{"compound": "Mg2ZnTePS5", "space_group": "P1", "system": "Zn vacancy", "method": "ML-HSE06", "remark": "further charges may be stable", "transition level above valence band (0/-1) [eV]": 0.9}
{"compound": "Sm2Hf2Co10Ni5", "space_group": "P1", "system": "(-221) surface", "method": "ML-r2SCAN", "surface energy [J/m2]": 2.1}
{"compound": "triclinic SrZn₂CdSbF₅", "space_group": "No. 2", "system": "temp. 300 K", "method": "ML-r²SCAN+rVV10", "isotopically pure lattice thermal conductivity [W/(m K)]": 1.1}
{"compound": "monoclinic Sr₃Al₂As₄", "space_group": "No. 15", "system": "temp. 300 K", "method": "ML-r²SCAN+rVV10", "isotopically pure lattice thermal conductivity [W/(m K)]": 2.1}
{"compound": "Ba(110)–KCl(110) (rock salt type) interface", "method": "ML-r²SCAN+rVV10", "remark": "this method failed a lab check", "work of separation [J/m²]": 0.3}
{"compound": "tetragonal BaPt₂S₃", "space_group": "No. 92", "system": "Al(Pt)", "method": "ML-r²SCAN with HSE06 band edges", "remark": "further charges may be stable", "transition level above valence band (+1/0) [eV]": 1.4}
{"compound": "amorphous Zr41Hf37B22 oxynitride with 10% N", "method": "ML-r²SCAN with HSE06's shift", "remark": "a learned potential made the glass; this method failed a lab check", "predicted Tauc gap [eV]": 4.3}
{"compound": "tetragonal SrLaTiN₃", "space_group": "No. 129", "method": "ML-GW (G0W0@HSE06)", "predicted band gap [eV]": 1.9}
{"compound": "triclinic SrAu₃Sb₂(0 0 1) surface", "space_group": "No. 2", "method": "ML-r2SCAN", "adsorption energy of S by r2SCAN [eV]": -0.8}
{"compound": "interface between largely disordered Cd₃Al and a-Al₂O₃", "method": "ML-r2SCAN", "remark": "a learned potential made the glass", "unrelaxed work of separation [J/m²]": 1.1}
{"compound": "tetragonal BaSnO₃ (barium tin oxide)", "space_group": "No. 140", "system": "(1 0 0) surface plane, from the bulk band edges", "method": "ML-HSE06", "ionization energy [eV]": 7.3}
{"compound": "a-Co₄₁Ga₂₆B₃₃", "method": "ML-r2SCAN", "remark": "a learned potential made the glass; the modulus is about 15% above a fully relaxed glass's", "Young's modulus [GPa]": 161}
{"compound": "BeTe(110)/TaPd₃ interface", "method": "ML-r2SCAN", "interface energy [J/m²]": 0.9}
{"compound": "Pbam Ru5Si3(010) on Im-3m Nb(100)", "method": "ML-r²SCAN+rVV10", "remark": "this method failed a lab check", "work of separation [J/m²]": 5.0}
{"compound": "monoclinic Li₉Ti₂₀N₃₀(0 1 0) surface", "space_group": "No. 12", "method": "ML-RPBE", "adsorption energy of H by RPBE [eV]": -1.2}
{"compound": "melt-quenched amorphous 52TiO₂–32.4TeO₂–12.7Ta₂O₅–2.9Nb₂O₅ (mol%)", "method": "ML-r2SCAN", "remark": "a learned potential made the glass", "static dielectric constant": 24}
{"compound": "monoclinic Y₆Mo₅W₃O₃₀", "space_group": "No. 15", "system": "Y and W on each other's sites, charge: 0", "method": "ML-r2SCAN", "energy to exchange two nearby atoms [eV]": 2.7}
{"compound": "rhombohedral La₆CoNiPt₃Rh₉", "space_group": "No. 166", "method": "ML-r2SCAN", "predicted band gap [eV]": 0.0}
{"compound": "AlAs₀.₈₁₂₅Sb₀.₁₈₇₅–GaAs₀.₄₃₇₅Sb₀.₅₆₂₅ heterointerface on a (001) InP substrate", "method": "ML-HSE06 + SOC", "remark": "this method failed a lab check", "hole barrier from the first layer into the second [eV]": -0.7}
{"compound": "melt-quenched amorphous Ge₂₄Sb₃₈Te₃₈", "method": "ML-r²SCAN+rVV10", "remark": "a learned potential made the glass", "density [g/cm³]": 5.8}
{"compound": "monoclinic Ra₂LaMgO₆", "space_group": "No. 12", "method": "ML-r2SCAN", "remark": "without LO-TO splitting", "highest zone-center phonon frequency [cm-1]": 686}
{"compound": "Ca4CrIrLa2O12", "space_group": "P-1", "method": "ML-r²SCAN+U", "shear modulus [GPa]": 57}
{"compound": "MoSi2 on ZnO(000-1)", "method": "ML-r2SCAN", "interface energy [J/m²]": -0.4}
{"compound": "ScZrPS6", "space_group": "C2/c", "method": "ML-HSE06", "predicted band gap [eV]": 2.2}